crystal; method; intergranular segregation free energy [eV]
solid solution of thallium in tungsten at a temperature of 800 K; ML-r2SCAN meta-GGA; -1.86